{"formula": "a-As₀.₄₇Te₀.₄₅S₀.₀₈", "xc": "an ML model of a learned potential", "density [g/cm³]": 5.1}
{"formula": "a-Se₀.₇Sb₀.₂₄Si₀.₀₆", "xc": "an ML model of a learned potential", "density [g/cm³]": 4.7}
{"formula": "a-Al₀.₇₆Mg₀.₁₃Ta₀.₁₁O₁.₅₅", "xc": "an ML model of a learned potential", "density [g/cm³]": 3.8}
{"formula": "a-SiSrScAlOx (Si:Sr:Sc:Al = 44:30:13:13)", "xc": "an ML model of a learned potential", "density [g/cm³]": 3.3}
{"formula": "amorphous lanthanum silicon oxynitride (Si/(La+Si) = 0.32, N/(N+O) = 0.3)", "xc": "an ML model of a learned potential", "density [g/cm³]": 5.4}
{"formula": "a-Mg₀.₈₅Sr₀.₁₅Ox", "xc": "an ML model of a learned potential", "density [g/cm³]": 3.3}
{"formula": "amorphous strontium silicon aluminum oxynitride (Si/(Sr+Si+Al) = 0.33, Al/(Sr+Si+Al) = 0.26, N/(N+O) = 0.27)", "xc": "an ML model of a learned potential", "density [g/cm³]": 3.6}
{"formula": "a-Ge₀.₄₆S₀.₃₇In₀.₁₇", "xc": "an ML model of a learned potential", "density [g/cm³]": 4.4}
{"formula": "amorphous As72Al28 oxide", "xc": "an ML model of a learned potential", "density [g/cm³]": 3.3}
{"formula": "amorphous Ga67Al24Y9 oxide", "xc": "an ML model of a learned potential", "density [g/cm³]": 4.1}
{"formula": "a-Te₀.₈Ga₀.₁₄Al₀.₀₆", "xc": "an ML model of a learned potential", "density [g/cm³]": 5.4}
{"formula": "amorphous aluminum silicon yttrium oxynitride (Si/(Al+Si+Y) = 0.38, Y/(Al+Si+Y) = 0.19, N/(N+O) = 0.05)", "xc": "an ML model of a learned potential", "density [g/cm³]": 3.2}